ML-r²SCAN+rVV10 gives a-S₃₇Ge₃₂Si₃₁ (remark: a learned potential made the glass) a Young's modulus of 51 GPa.
ML-r²SCAN+rVV10 gives a-Al₂O₃-MgO-SiO₂-Na₂O (29.3 mol% Al₂O₃, 17.3 mol% SiO₂ and 4 mol% Na₂O, balance MgO) (remark: a learned potential made the glass) a Young's modulus of 115 GPa.
ML-r²SCAN+rVV10 gives a-Y₀.₆₁Si₀.₃₉O₀.₆₈N₀.₆₈ (remark: a learned potential made the glass) a Young's modulus of 123 GPa.
ML-r²SCAN+rVV10 predicts that a-Te₀.₈₂Ti₀.₁₈O₂ (remark: a learned potential made the glass) has a Young's modulus of 51 GPa.